Approximate values from a learned model (not calculations):

formula; functional; remark; result
interface of SrSnxTi1−xO3 (x = 0.75) with BaxSr1−xTiO3 (x = 0.5) on a (001) Ba0.5Sr0.5TiO3 substrate; an ML model of a dielectric-dependent hybrid + spin-orbit coupling; this method failed a lab check; conduction-band offset (Ba0.5Sr0.5TiO3 minus SrSn0.75Ti0.25O3) -1.31 eV
interface of BaxSr1−xZrO3 (x = 0.5) with PbHfxGe1−xO3 (x = 0.5) on a (001) Y0.5Bi0.5Al0.25Sc0.75O3 substrate; an ML model of a dielectric-dependent hybrid + spin-orbit coupling; this method failed a lab check; conduction-band offset (PbHf0.5Ge0.5O3 minus Ba0.5Sr0.5ZrO3) -1.10 eV
interface of NaSbO3 with K0.5Ag0.5Ta0.25Nb0.75O3 on a (001) NdGaO3 substrate; an ML model of a dielectric-dependent hybrid + spin-orbit coupling; this method failed a lab check; conduction-band offset (K0.5Ag0.5Ta0.25Nb0.75O3 minus NaSbO3) 0.38 eV
interface of KxNa1−xSbO3 (x = 0.5) with PbSnO3 on a (001) K0.5Na0.5TaO3 substrate; an ML model of a dielectric-dependent hybrid + spin-orbit coupling; this method failed a lab check; conduction-band offset (PbSnO3 minus K0.5Na0.5SbO3) 2.15 eV
interface of Ba0.5Ca0.5Hf0.25Sn0.75O3 with KTaxNb1−xO3 (x = 0.5) on a (001) La0.5Bi0.5Ga0.75Sc0.25O3 substrate; an ML model of a dielectric-dependent hybrid + spin-orbit coupling; this method failed a lab check; conduction-band offset (KTa0.5Nb0.5O3 minus Ba0.5Ca0.5Hf0.25Sn0.75O3) -1.68 eV
interface of β-Al1.25In0.5Ga0.25O3 with β-Ga2O3 on a (−201) β-AlGaO3 substrate; an ML model of a dielectric-dependent hybrid + spin-orbit coupling; this method failed a lab check; conduction-band offset (β-Ga2O3 minus β-Al1.25In0.5Ga0.25O3) -0.54 eV
interface of PbSnO3 with KNbO3 on a (001) KTaO3 substrate; an ML model of a dielectric-dependent hybrid + spin-orbit coupling; this method failed a lab check; conduction-band offset (KNbO3 minus PbSnO3) -0.68 eV
interface of β-Al0.5In0.25Ga1.25O3 with β-AlInxGa1−xO3 (x = 0.5) on a (010) β-Ga2O3 substrate; an ML model of a dielectric-dependent hybrid + spin-orbit coupling; this method failed a lab check; conduction-band offset (β-AlIn0.5Ga0.5O3 minus β-Al0.5In0.25Ga1.25O3) -0.19 eV
β-Al0.75Ga1.25O3/β-Al1.5In0.5O3 on β-Al0.5In0.25Ga1.25O3(001); an ML model of a dielectric-dependent hybrid + spin-orbit coupling; this method failed a lab check; conduction-band offset (β-Al1.5In0.5O3 minus β-Al0.75Ga1.25O3) 0.22 eV
Ca0.5Pb0.5HfO3/LaSc0.75Lu0.25O3 on LaScO3(001); an ML model of a dielectric-dependent hybrid + spin-orbit coupling; this method failed a lab check; conduction-band offset (LaSc0.75Lu0.25O3 minus Ca0.5Pb0.5HfO3) 0.96 eV
interface of Ca0.5Pb0.5Zr0.5Hf0.5O3 with LaxBi1−xScO3 (x = 0.5) on a (001) KTa0.75Nb0.25O3 substrate; an ML model of a dielectric-dependent hybrid + spin-orbit coupling; this method failed a lab check; conduction-band offset (La0.5Bi0.5ScO3 minus Ca0.5Pb0.5Zr0.5Hf0.5O3) -0.76 eV
LaScO3/Sr0.5Pb0.5TiO3 on K0.5Ag0.5Ta0.75Sb0.25O3(001); an ML model of a dielectric-dependent hybrid + spin-orbit coupling; this method failed a lab check; conduction-band offset (Sr0.5Pb0.5TiO3 minus LaScO3) -2.65 eV
interface of β-(AlxIn1−x)2O3 (x = 0.75) with β-(AlxGa1−x)2O3 (x = 0.25) on a (001) β-Al0.25Ga1.75O3 substrate; an ML model of a dielectric-dependent hybrid + spin-orbit coupling; this method failed a lab check; conduction-band offset (β-Al0.5Ga1.5O3 minus β-Al1.5In0.5O3) -0.39 eV
interface of SrSnO3 with YScO3 on a (001) KTa0.5Sb0.5O3 substrate; an ML model of a dielectric-dependent hybrid + spin-orbit coupling; this method failed a lab check; conduction-band offset (YScO3 minus SrSnO3) 2.90 eV
β-Al0.75In0.25GaO3/β-Al1.5In0.25Ga0.25O3 on β-Al0.25Ga1.75O3(−201); an ML model of a dielectric-dependent hybrid + spin-orbit coupling; this method failed a lab check; conduction-band offset (β-Al1.5In0.25Ga0.25O3 minus β-Al0.75In0.25GaO3) 0.50 eV
interface of β-AlxIn1−xGaO3 (x = 0.75) with β-Al0.5In0.25Ga1.25O3 on a (010) β-Al0.25In0.25Ga1.5O3 substrate; an ML model of a dielectric-dependent hybrid + spin-orbit coupling; this method failed a lab check; conduction-band offset (β-Al0.5In0.25Ga1.25O3 minus β-Al0.75In0.25GaO3) -0.28 eV
SrSnO3/KTaO3 on KNbO3(001); an ML model of a dielectric-dependent hybrid + spin-orbit coupling; this method failed a lab check; conduction-band offset (KTaO3 minus SrSnO3) -0.30 eV
interface of β-Al0.25In0.25Ga1.5O3 with β-(AlxGa1−x)2O3 (x = 0.25) on a (001) β-Al0.75In0.25GaO3 substrate; an ML model of a dielectric-dependent hybrid + spin-orbit coupling; this method failed a lab check; conduction-band offset (β-Al0.5Ga1.5O3 minus β-Al0.25In0.25Ga1.5O3) 0.37 eV
interface of KTaxNb1−xO3 (x = 0.5) with PbSnO3 on a (001) SrTiO3 substrate; an ML model of a dielectric-dependent hybrid + spin-orbit coupling; this method failed a lab check; conduction-band offset (PbSnO3 minus KTa0.5Nb0.5O3) 0.47 eV
interface of PbGeO3 with LaScO3 on a (001) Sr0.5Ca0.5GeO3 substrate; an ML model of a dielectric-dependent hybrid + spin-orbit coupling; this method failed a lab check; conduction-band offset (LaScO3 minus PbGeO3) 3.95 eV
interface of β-Al0.25In0.5Ga1.25O3 with β-(InxGa1−x)2O3 (x = 0.25) on a (001) β-Al1.5In0.25Ga0.25O3 substrate; an ML model of a dielectric-dependent hybrid + spin-orbit coupling; this method failed a lab check; conduction-band offset (β-In0.5Ga1.5O3 minus β-Al0.25In0.5Ga1.25O3) -0.14 eV
interface of β-Al1.25In0.25Ga0.5O3 with β-(InxGa1−x)2O3 (x = 0.125) on a (010) β-Al1.25Ga0.75O3 substrate; an ML model of a dielectric-dependent hybrid + spin-orbit coupling; this method failed a lab check; conduction-band offset (β-In0.25Ga1.75O3 minus β-Al1.25In0.25Ga0.5O3) -1.04 eV
interface of BaxPb1−xSnO3 (x = 0.5) with BaSnxTi1−xO3 (x = 0.25) on a (001) KTaO3 substrate; an ML model of a dielectric-dependent hybrid + spin-orbit coupling; this method failed a lab check; conduction-band offset (BaSn0.25Ti0.75O3 minus Ba0.5Pb0.5SnO3) 0.13 eV
interface of Ba0.5Pb0.5Hf0.75Ti0.25O3 with SrZrO3 on a (001) SrZrO3 substrate; an ML model of a dielectric-dependent hybrid + spin-orbit coupling; this method failed a lab check; conduction-band offset (SrZrO3 minus Ba0.5Pb0.5Hf0.75Ti0.25O3) 1.26 eV